{"compound": "TlAlF4(001) (P4/mmm)/Si(111) (Fd-3m) heterointerface", "method": "ML-r2SCAN+rVV10 with HSE06 band edges", "valence band discontinuity ΔE_v (positive if higher in the film) [eV]": -1.9}
{"compound": "trigonal AgAlPuSe4", "space_group": "P-3m1, trigonal", "system": "point defect V_Se, at the defect's most favorable μ limit", "method": "ML-r2SCAN+rVV10 with HSE06 band edges", "remark": "further charges may be stable", "formation energy with the Fermi level at midgap [eV]": 1.4}
{"compound": "HfZrO4(101) (P-1) [baddeleyite (-101)]/InGaZnO4(11-20) (R3m) heterointerface", "method": "ML-r2SCAN+rVV10 with HSE06 band edges", "valence band discontinuity ΔE_v (positive if higher in the film) [eV]": -0.3}
{"compound": "Ba0.5Ca0.5HfO3–LaAl0.5Sc0.5O3 heterointerface grown on KNb0.75Sb0.25O3(001)", "method": "an ML model of a dielectric-dependent hybrid + spin-orbit coupling", "remark": "this method failed a lab check", "conduction band discontinuity ΔE_c (positive if higher in the second layer) [eV]": 0.8}
{"compound": "cubic iridium", "space_group": "Fm-3m, cubic", "system": "dilute La impurity", "method": "ML-r²SCAN", "dissolution energy from the elemental solute [eV]": 1.8}
{"compound": "triclinic ZrTa4S", "space_group": "P1, triclinic", "method": "ML-r²SCAN", "average linear thermal expansivity at room temperature [ppm/°C]": 7}
{"compound": "monoclinic ZnTe2", "space_group": "C2/c, monoclinic", "system": "point defect V_Zn", "method": "ML-r2SCAN+rVV10 with HSE06 band edges", "remark": "further charges may be stable", "transition level ε(+1/0) measured from the VBM [eV]": 0.1}
{"compound": "ML ZrNCl/Ag(111) interface", "method": "ML-r2SCAN+rVV10", "energy per unit area to separate the interface into unrelaxed slabs [J/m²]": 0.4}